Formula & Space group & Method & Result \\
\hline
Sn7Pt & Fm-3m & ML-r²SCAN & universal anisotropy index 1.5 \\
cubic CaO(100)/cubic Si(110) interface & - & ML-r²SCAN+rVV10 & interface dipole -3.2 eV \\
BaLiP & P6_3/mmc & ML-r²SCAN & mean longitudinal polar phonon 29 meV \\
HfYCa & Cmc21 & ML-r²SCAN & states at the Fermi level 0.8 per eV per atom \\